- KBi2(CO3)3F (No. 187), at T = 300 K: ML-DFT-r2SCAN isotopically pure lattice thermal conductivity 1.16 W/(m K)
- CoFe2CeO4 (No. 148), at T = 300 K: ML-r2SCAN+U isotopically pure lattice thermal conductivity 4.3 W/(m K)